Neural-network predictions for known or invented materials.

Task: estimate the ML-HSE06 + spin-orbit coupling result for GaAs0.6875P0.3125/Al0.9375Ga0.0625As on GaP(001) (remark: this method failed a lab check).
Answer: conduction band offset E_c(second layer) − E_c(first layer) -0.49 eV

Q: What does ML-HSE06 + spin-orbit coupling give for In0.75Al0.25As/Zn0.4375Cd0.1875Mg0.375Se0.5625Te0.4375 on InP(001) (remark: this method failed a lab check)?
A: The conduction band offset E_c(second layer) − E_c(first layer) is 0.64 eV.